Estimated by a model fitted to DFT

| formula | method | remark | interfacial work of separation [J/m2] |
|---|---|---|---|
| ZrH2(101) on CeO2(111) | ML-r2SCAN+rVV10 | this method failed a lab check: work of separation | 1.74 |
| cubic La(110) on BaNbO3(100) | ML-r2SCAN+rVV10 | - | 2.65 |
| Ag(100) on AlGaAs2(112) [zincblende (110)] | ML-r2SCAN+rVV10 | this method failed a lab check: work of separation | 1.17 |
| TiAl(101) on MgB2(10−11) (aluminium diboride structure) | ML-r2SCAN+rVV10 | this method has passed no lab check, and failed one on pairs that react | 3.4 |